Estimates for ideal, clean interfaces

* Cmce CoGe2(110) on Pnnm FeSe2(101): surrogate r2SCAN+rVV10 (remark: this method failed a lab check: work of separation) work of separation 1.8 J/m²
* tetragonal TaMoN(001)/cubic ZnFe2O4(100): surrogate r2SCAN+rVV10 (remark: this method failed a lab check: work of separation) work of separation 2.6 J/m²
* Fd-3m YRh2(100) on P42/mnm IrO2(100): surrogate r2SCAN+rVV10 work of separation 4.6 J/m²
* cubic Ni3Ge(110)/cubic PtAl(110): surrogate r2SCAN+rVV10 work of separation 4.3 J/m²
* hexagonal YB2(10-11)/rhombohedral HgIn(10-14): surrogate r2SCAN+rVV10 work of separation 1.9 J/m²
* tetragonal Hf5Te4(100)/rhombohedral Sb(0001): surrogate r2SCAN+rVV10 work of separation 0.4 J/m²
* MgCu2-type ScNi2(111)/rhombohedral Sb2Te2Se(0001): surrogate r2SCAN+rVV10 (remark: this method failed a lab check: work of separation) work of separation 2.1 J/m²
* orthorhombic PdGe(011)/orthorhombic BiTaO4(010): surrogate r2SCAN+rVV10 (remark: this method failed a lab check: work of separation) work of separation 0.9 J/m²
* TaN(10-10) [P-62m]/cubic LaNi2(110): surrogate r2SCAN+rVV10 work of separation 3.6 J/m²
* face-centered cubic Pt(100)/orthorhombic BaBr2(100): surrogate r2SCAN+rVV10 (remark: this method failed a lab check: work of separation) work of separation 0.9 J/m²
* Pm-3n V3Ge(100) on Fd-3m NdPt2(100): surrogate r2SCAN+rVV10 work of separation 3.6 J/m²
* MgCu2-type ScNi2(110)/body-centered cubic Nb(110): surrogate r2SCAN+rVV10 work of separation 4.3 J/m²
* Pb(001)/CrB-structured NbB(111): surrogate r2SCAN+rVV10 (remark: this method has passed no lab check, and failed one on pairs that react) work of separation 1.8 J/m²
* body-centered cubic W(100)/orthorhombic Sr2Si(100): surrogate r2SCAN+rVV10 (remark: this method failed a lab check: work of separation) work of separation 1.5 J/m²
* antifluorite Na2O(111)/trigonal SrMg2As2(0001): surrogate r2SCAN+rVV10 work of separation 0.8 J/m²
* R-3m PtTe(0001) on P4/mmm MnIr(101): surrogate r2SCAN+rVV10 work of separation 1.7 J/m²
* cubic BaF2(110)/cubic ZnS(110): surrogate r2SCAN+rVV10 work of separation 0.4 J/m²
* t-ZrO2(001)/cubic KZnF3(100): surrogate r2SCAN+rVV10 work of separation 1.3 J/m²
* Cmc21 HfGeTe4(010) on F-43m GaP(100): surrogate r2SCAN+rVV10 work of separation 0.3 J/m²
* cubic Laves phase YRh2(100)/A15 W(110): surrogate r2SCAN+rVV10 work of separation 4.5 J/m²
* trigonal Sb2Te(0001)/cubic Laves phase MgCu2(111): surrogate r2SCAN+rVV10 work of separation 1.3 J/m²
* I4/mmm MoSi2(001) on C2/m Pt3Si(10-1): surrogate r2SCAN+rVV10 work of separation 3.5 J/m²
* α-Ga(111)/hexagonal YCu5(10-10): surrogate r2SCAN+rVV10 work of separation 2.6 J/m²
* tetragonal BaTe2(100)/rhombohedral MgCO3(10-14): surrogate r2SCAN+rVV10 work of separation 0.4 J/m²